Formula	Symmetry	Functional	Smallest intraband plasma frequency [eV]
Mg₄ZrTi₈Se₁₀	C2/c	ML-r2SCAN	0.80
Y7Cu3	P-6	ML-r2SCAN	1.23
Gd₃Pd₇Al₄	C2/m	ML-r2SCAN	2.58
BaCoPdIn₅	Imm2	ML-r2SCAN	2.62
Ca₂MgPt₂	Immm	ML-r2SCAN	4.16
Mg₃Au₂In	P4/mmm	ML-r2SCAN	7.69
Sc₄Cu₂ZnAl	R-3m	ML-r2SCAN	3.79
Pd5ScSe	P4/mmm	ML-r2SCAN	2.59
Mg₆InSb	P4/mmm	ML-r2SCAN	6.03
Nb₆CrGa₂	P-62m	ML-r2SCAN	2.39
Er₅Sn₂Sb	I4/mcm	ML-r2SCAN	2.00
La₄RhCu₃	Pmm2	ML-r2SCAN	2.76
Al3Co3Cu3Ni3Pd2Rh2	P-1	ML-r2SCAN	3.55
Y₆Mn₆In₁₀Ga₅Fe₃	C2/m	ML-r2SCAN	1.52
BaRh₂As₂	Fddd	ML-r2SCAN	2.35
MnNi₂Pt₅	I4/mmm	ML-r2SCAN	4.72
LiPd5Ir2	Pbam	ML-r2SCAN	3.44
CoRh₄Pd₂	R-3m	ML-r2SCAN	3.84
Fe₄NiPt	P2₁/m	ML-r2SCAN	5.33
Rh₄GaSn	Imma	ML-r2SCAN	2.89
NiIr₆Cu	P4/mmm	ML-r2SCAN	4.93
VO2	C2/m	ML-r2SCAN	0.40
TiCoNi2Pd13	Cmmm	ML-r2SCAN	3.65
Cu₅O₄F	Pma2	ML-r2SCAN	0.25